Within ML-DFT (r2SCAN), ScMgNiCd in F-43m, cubic is found to have a wavelength (dip in reflectance) of 539 nm.
Within ML-r2SCAN+rVV10, La4H3Ta8 in I-42m, tetragonal is found to have a wavelength (dip in reflectance) of 507 nm.